- Hg0.5Zn0.3125Mg0.1875Te/HgxCd1−xTe (x = 0.1875) interface, (110) orientation, at the in-plane lattice constant of InSb: ML-HSE06 with spin–orbit coupling (remark: this method failed a lab check) valence-band edge of Hg0.5Zn0.3125Mg0.1875Te above that of Hg0.1875Cd0.8125Te 0.08 eV
- amorphous gallium-phosphorus-tellurium (31 at.% Ga, 11 at.% P and 58 at.% Te): ML-r²SCAN with HSE06's shift (remark: a learned potential made the glass; this method failed a lab check) estimated optical band gap (Tauc) 0.83 eV
- Cs2ZrO3 (space group Cmcm, no. 63): ML-r²SCAN+rVV10 estimated band gap 4.33 eV
- MnTe2 (space group R-3m, no. 166): ML-r²SCAN+rVV10 heat of formation -0.38 eV/atom
- LiVO3 (space group C2/c), (33-1) surface: ML-r²SCAN+rVV10 ionization potential (IP) 8.23 eV
- Ba3Ga2N4 (space group P2/c, no. 13): ML-r2SCAN meta-GGA (remark: without LO-TO splitting) maximum zone-center phonon frequency (no LO-TO splitting) 625 cm⁻¹
- Te (space group Fm-3m), dilute P solute: ML-r2SCAN meta-GGA enthalpy of solution from the pure element 0.55 eV
- CaMoO4 (space group I41/a, no. 88), molybdenum self-interstitial: ML-HSE06 hybrid DFT (remark: further charges may be stable) donor level (1+/0) above Ev 3.80 eV
- MnCu6Al (space group Fm-3m, no. 225): ML-r2SCAN meta-GGA compression modulus 142 GPa
- Sr3SnB3H7 (space group Cmcm, no. 63): ML-r²SCAN+rVV10 average electron effective mass 0.59 m_0
- K0.5Na0.5Ta0.75Sb0.25O3/BiAl0.25Sc0.75O3 on SrTiO3(001): an ML model of a dielectric-dependent hybrid with spin–orbit coupling (remark: this method failed a lab check) conduction-band edge of BiAl0.25Sc0.75O3 above that of K0.5Na0.5Ta0.75Sb0.25O3 0.27 eV
- amorphous Pb53Bi47 oxide: ML-r2SCAN meta-GGA (remark: a learned potential made the glass) static relative permittivity 20.9
- amorphous La89Nb11 oxynitride with 50% N: ML-r2SCAN meta-GGA (remark: a learned potential made the glass) static relative permittivity 28.7
- GaAlSb2 (space group P-4m2, no. 115), Al/Sb site exchange, charge: 0: ML-r²SCAN+rVV10 antisite pair formation energy (nearby sites) 1.95 eV
- praseodymium dihydride (111) [Fm-3m]/aluminum (110) [Fm-3m] interface: ML-r²SCAN+rVV10 (remark: this method failed a lab check) ideal work of separation (W_sep) 1.53 J m⁻²
- a-Si21.6La16.8Mg1.6O39.6N20.4: ML-HSE06 hybrid DFT (remark: a learned potential made the glass) estimated energy gap including band tails 4.18 eV